compound; theory; remark; result
β-Al1.5In0.25Ga0.25O3/β-AlIn0.25Ga0.75O3 on β-Al0.75Ga1.25O3(001); an ML model of a dielectric-dependent hybrid + spin-orbit coupling; this method failed a lab check; electron barrier from β-Al1.5In0.25Ga0.25O3 into β-AlIn0.25Ga0.75O3 -0.4 eV
CaZr0.5Hf0.5O3/PbSnO3 heterostructure, strained to CaZr0.5Hf0.5O3 (001); an ML model of a dielectric-dependent hybrid + spin-orbit coupling; this method failed a lab check; electron barrier from CaZr0.5Hf0.5O3 into PbSnO3 -2.3 eV
β-Al0.75In0.5Ga0.75O3/β-Al1.5In0.5O3 heterostructure, strained to β-Ga2O3 (010); an ML model of a dielectric-dependent hybrid + spin-orbit coupling; this method failed a lab check; electron barrier from β-Al0.75In0.5Ga0.75O3 into β-Al1.5In0.5O3 0.9 eV
SrZrO3/BaSnO3 heterostructure, strained to KNbO3 (001); an ML model of a dielectric-dependent hybrid + spin-orbit coupling; this method failed a lab check; electron barrier from SrZrO3 into BaSnO3 -2.5 eV